Zn3Te2S [Cc], at 300 K by ML-r2SCAN+rVV10 → κL 11 W/m·K
CdZnGe2As4 [I-4], at T = 300 K by ML-r²SCAN → κL 10 W/m·K
MgZnSiSnAs4 [I-4], at 300 K by ML-r²SCAN → κL 13 W/m·K
Be6Sb2Te3Os2S5 [I-42d], at 300 K by ML-r2SCAN+rVV10 → κL 14 W/m·K
La3AlS6 [Cmc21], at T = 300 K by ML-r2SCAN+rVV10 → κL 3.0 W/m·K
NaBaSb [P63/mmc], at T = 300 K by ML-r2SCAN+rVV10 → κL 2.1 W/m·K
Zn3Ga2Cr12S24 [I-4m2], at 300 K by ML-r²SCAN → κL 16 W/m·K
AgGa5S8 [F-43m], at T = 300 K by ML-r²SCAN → κL 2.2 W/m·K
Ba6Zn7F26 [Immm], at T = 300 K by ML-r²SCAN → κL 1.0 W/m·K
Ba3CrSO10 [P-1], at 300 K by ML-r²SCAN → κL 1.1 W/m·K
GeNi2O4 [I41/amd], at T = 300 K by ML-r2SCAN+U → κL 34 W/m·K
KSbS2 [P63/mmc], at 300 K by ML-r²SCAN → κL 1.4 W/m·K